orthorhombic RbTlSbF<sub>5</sub> (Cmcm) by ML-DFT (r2SCAN) => ω<sub>LO</sub>,max at Γ 534 1/cm
triclinic AuTeCl<sub>7</sub> (P-1) by ML-r2SCAN+rVV10 => predicted min. direct gap 2.0 eV